Cu0.01Sb0.2Bi1.8S3 sample notes — ML-estimated lattice part of the thermal conductivity should be 1.15 W/(m K).